Compound; Space group; Case; Theory; Valence band maximum below the vacuum level [eV]
AgIn3P2S2; #115; (114) surface, from the bulk band edges; ML-r2SCAN; 5.46
AgCdAlTe3; Cc; (33-1) surface, from the bulk band edges; ML-r2SCAN+rVV10; 5.26
In2S3; #167; (10-11) surface, from the bulk band edges; ML-HSE06; 7.28
Na2ZnGeS4; #31; (120) surface, from the bulk band edges; ML-r2SCAN; 5.45
Mg2O(CN2); #12; (10-1) surface, from the bulk band edges; ML-HSE06; 6.03
K2AuSb; #63; (010) surface, from the bulk band edges; ML-HSE06; 2.59
Bi2S3; #62; (100) surface, from the bulk band edges; ML-HSE06; 6.04
BaSnO3; #63; (010) surface, from the bulk band edges; ML-HSE06; 4.72
BiIn2GaS6; #11; (10-1) surface, from the bulk band edges; ML-r2SCAN+rVV10; 6.41
ordered CaMo0.5W0.5O3; #14; (110) surface, from the bulk band edges; ML-HSE06; 3.72
BaCu2GeS4; #154; (01-12) surface, from the bulk band edges; ML-r2SCAN; 4.88
ZnRh2O4; #14; (010) surface, from the bulk band edges; ML-HSE06; 6.36
Na2Zn(OH)4; #14; (001) surface, from the bulk band edges; ML-HSE06; 6.37
Y2MgPdO6; #14; (11-1) surface, from the bulk band edges; ML-r2SCAN; 5.98
Al2(SeO3)3; #176; (12-30) surface, from the bulk band edges; ML-HSE06; 8.34
Sr2As2Se7; #12; (110) surface, from the bulk band edges; ML-HSE06; 5.77
HfGe2O6; #15; (11-1) surface, from the bulk band edges; ML-r2SCAN; 8.68
CaSi(AsO4)2; C2/m; (101) surface, from the bulk band edges; ML-HSE06; 8.88
GdVO4; #63; (150) surface, from the bulk band edges; ML-r2SCAN; 7.85
MgCdSb2; Pnna; (010) surface, from the bulk band edges; ML-HSE06; 4.70
MnH2CPO6; C2/m; (100) surface, from the bulk band edges; ML-HSE06; 7.05
tetragonal CsReO4; #88; (101) surface, from the bulk band edges; ML-HSE06; 7.91
ordered GaSb0.5P0.5; #122; (110) surface, from the bulk band edges; ML-HSE06; 5.15
Na2BaSiO4; P21/m; (100) surface, from the bulk band edges; ML-r2SCAN; 4.50
Ag3SbF12; P-1; (1-10) surface, from the bulk band edges; ML-HSE06; 9.34
Ba2EuBi2; P-3m1; (10-10) surface, from the bulk band edges; ML-HSE06; 2.49
SrSbS2F; #2; (1-10) surface, from the bulk band edges; ML-HSE06; 5.54
ThPtSn; F-43m; (100) surface, from the bulk band edges; ML-HSE06; 4.35
Cr2(SeO4)3; #15; (001) surface, from the bulk band edges; ML-r2SCAN; 8.11
In3Ag3SnSe3S4; #2; (010) surface, from the bulk band edges; ML-HSE06; 5.68
NaCaCoF6; #6; (201) surface, from the bulk band edges; ML-HSE06; 9.71
Sc3RhO6; #148; (10-11) surface, from the bulk band edges; ML-r2SCAN+U; 5.22